Crystal	Symmetry	Functional	Result
Sc-Co-Zn compound ScCo2Zn	Fm-3m, #225	ML-r2SCAN	universal elastic anisotropy (A_U) 0.66
Sr-Pt compound SrPt	P63/mmc, #194	ML-r2SCAN	formation energy E_f calculated with spin–orbit coupling (SOC) -0.86 eV/atom
cubic MgAu(110) on top of cubic BaSnO3(100)	-	ML-r2SCAN+rVV10	interface dipole potential 0.36 eV
HfCaTeO6	P312	ML-r2SCAN	estimated SOC-corrected minimum direct gap 3.78 eV